The following values are all machine-learning estimates of the named functional's results, rather than calculations or measurements. Some random noise has been added.

Estimated r2SCAN predicts the energy of segregation (dopant at the optimal interface site minus dopant in the semiconductor) for a single Sb atom replacing Si at the plane of contact between VGe2 and SiGe(110) (remark: an idealized interface) to be -1.4 eV.
Modelling Sn(100) on LiNbO3(11-20) (lithium niobate structure) with H impurities at 1.2e15 cm⁻² between them (remark: this method failed a lab check: a work of adhesion's change between two substrates) with estimated r2SCAN+rVV10, one finds that the relaxed work of separation (impurity left on the energetically preferred surface) is 0.5 J/m2.
Density functional theory with estimated r2SCAN puts the interface segregation energy (lowest-energy interface site minus semiconductor bulk site) for Tl on Ge(001) with substitutional C at the interface (remark: an idealized interface) at 0.13 eV.
For the Ga_Ge substitutional defect at the boundary between Ge(111) and a film of Hf3Si2 (remark: an idealized interface), the segregation energy (best interface site versus semiconductor bulk, negative values favour pile-up) expected from estimated r2SCAN is -0.5 eV.
Estimated HSE06 | an extra vanadium atom between lattice sites with H occupying one O site as its nearest neighbour in SnO2 | neutral-pair binding energy | about 1.2 eV
The incremental interstitial binding energy that estimated HSE06 assigns to interstitial Sc attached to a single Sb3V defect in silicon (remark: all defects neutral) is about 2.20 eV.
In the estimated r2SCAN description of W(110) deposited over an amount of Cr equivalent to 0.56 ML on Mo-ended Mo2B(001) (CuAl2 structure) (remark: not checked against measurements), the interfacial work of separation is 4.63 J/m².
Our estimated r2SCAN estimate of the dopant segregation energy (best interface site relative to the semiconductor interior, negative if the interface is preferred) for Sn occupying one Si site in the interfacial region of amorphous Al0.5Ca0.5O0.91N0.23/Si3Ge(001) (remark: an idealized interface; a learned potential made the glass) is about -0.3 eV.
Entry for Nb (bcc) on SiGe(001) with In substituting for Si at the interface (remark: an idealized interface): estimated r2SCAN segregation energy = about -1.0 eV.
In the case of the 1NN complex of an extra C atom between lattice sites with an interstitial Al atom in SiGe (remark: all defects neutral), the defect-pair binding energy from estimated HSE06 is 2.1 eV.
Within estimated r2SCAN, the minimum segregation energy (interface minus semiconductor interior, at the most favourable site) for an interstitial Sc atom at the interface between WGe2 and Ge(111) (remark: an idealized interface) comes to -1.7 eV.
With estimated r2SCAN, the film-substrate work of separation (including relaxation, with the impurity remaining on the surface where it is more stable) for the Ru(0001)/γ-LiAlO2-type LiAlO2(100) stack with C at a dose of 1.4e15 cm^-2 between the layers (remark: not checked against measurements) is 0.0 J/m².
Question: For the defect in Si (Fd-3m) made by adding the H_i defect to a single Ge4V defect (remark: all defects neutral), what is the interstitial-to-cluster binding energy in estimated HSE06? Answer: about 2.0 eV.
For the Al(111)/ε-TaN-type TaN(11-20) interface with Cl at an areal density of 4.6 nm^-2 (remark: not checked against measurements), the relaxed work of separation (impurity left on the energetically preferred surface) at the estimated r2SCAN level of theory is 0.5 J/m².
